Machine-learning estimates, not calculations

## Cu2O, mobile interstitial W with charge +1, cuprite
ML-predicted r2SCAN results
activation energy for migration: 0.89 eV

## zinc-blende AlAs, P(i)^+1
ML-estimated r2SCAN results
migration energy: 0.82 eV

## bixbyite Sc2O3, Ge interstitial in the +4 charge state
surrogate r2SCAN results
hopping barrier for long-range diffusion: 1.94 eV

## GaP, Nb_Ga bound to a nearest-neighbour Ga vacancy in charge state -1, zinc-blende
ML-estimated HSE06 results
activation energy for migration: 2.27 eV

## TiN (space group Fm-3m), Co_N-V_N pair, rock-salt
estimated r2SCAN results
migration enthalpy: 3.43 eV

## AlN (space group P63mc), Mo interstitial carrying total charge +3, wurtzite
surrogate HSE06 results
migration barrier: 2.16 eV

## Ge (space group Fd-3m), vacancy-mediated manganese diffusion, diamond-cubic, on Ge's site, paired with a vacancy of Ge, charge +2
estimated HSE06 results
diffusion barrier: 1.06 eV

## MgO, interstitially diffusing Co in charge state +3, rock-salt
surrogate r2SCAN results
energy barrier for diffusion (excluding formation): 0.98 eV

## bixbyite In2O3, Te_i, q = +6
ML-HSE06 results
diffusion barrier: 2.21 eV

## BN (space group F-43m), +2 state of diffusing Cr interstitials, zinc-blende
ML-predicted HSE06 results
kinetic barrier to long-range diffusion: 2.48 eV

## ZrO2, Be_Zr–V_Zr pair carrying total charge -6, tetragonal
surrogate HSE06 results
diffusion barrier: 2.26 eV

## rhombohedral YOF, Mn substituting Y and migrating via a Y vacancy with charge -1
estimated HSE06 results
diffusion barrier: 3.21 eV

## GaAs (space group F-43m), Cl migration by the vacancy mechanism, zinc-blende, on As's site, paired with a vacancy of As, charge -1
estimated r2SCAN results
migration barrier: 2.72 eV

## α-Al2O3, Ni(Al) diffusing via V(Al) [-2]
ML-HSE06 results
migration barrier: 2.54 eV

## rutile SnO2, interstitial Sc atom, q = +3
ML-HSE06 results
migration energy: 0.55 eV

## 4H-SiC, Co atom at an interstitial site in charge state +1
ML-estimated r2SCAN results
hopping barrier for long-range diffusion: 2.18 eV

## Y2O3, Y-site K with an adjacent Y vacancy in the -5 charge state, bixbyite
ML-r2SCAN results
migration enthalpy: 2.44 eV

## silicon, Zr_int(0)
surrogate HSE06 results
diffusion barrier: 2.24 eV

## TiO2 (space group P42/mnm), interstitial P diffusion, rutile, charge +3
ML-HSE06 results
diffusion barrier: 1.14 eV

## wurtzite GaN, vacancy-assisted Ta on Ga sites (with V_Ga) in charge state -4
surrogate HSE06 results
hopping barrier for long-range diffusion: 2.32 eV

## garnet Y3Al5O12, As(i) [-1]
ML-estimated r2SCAN results
migration barrier: 0.7 eV

## HfO2 (space group P21/c), As_O with a neighbouring V_O in charge state +1, monoclinic
estimated r2SCAN results
migration barrier: 2.84 eV

## Ga2O3, interstitial I atoms [+1], β-phase
ML-predicted r2SCAN results
migration barrier: 0.32 eV

## C (space group Fd-3m), C-site Mn with an adjacent C vacancy carrying total charge 0, diamond-cubic
estimated HSE06 results
migration energy: 8.12 eV

## Si2N2O (space group Cmc21), Mn on interstitial sites in the +1 charge state, orthorhombic
surrogate HSE06 results
migration barrier: 0.36 eV

## La2O3 (space group P-3m1), Au in interstitial configuration in the +3 charge state, hexagonal
estimated HSE06 results
diffusion barrier: 1.15 eV

## β-Si3N4, diffusing I interstitials, q = +1
surrogate r2SCAN results
long-range migration barrier: 0.22 eV

## CaF2 (space group Fm-3m), interstitial Ge carrying total charge -2, fluorite-type
ML-predicted HSE06 results
activation energy for migration: 1.08 eV

## GeO2, 0 state of S_O–V_O pair, rutile
surrogate r2SCAN results
migration energy: 3.68 eV

## WS2 (space group P63/mmc), diffusing Sn interstitials in charge state +2, bulk 2H
ML-predicted r2SCAN results
activation energy for migration: 1.47 eV

## YF3, Zr_i, q = +4, orthorhombic
ML-estimated r2SCAN results
energy barrier for diffusion (excluding formation): 2.41 eV

## HfSiO4, +4 state of Mn atom at an interstitial site, zircon-type
surrogate HSE06 results
hopping barrier for long-range diffusion: 0.92 eV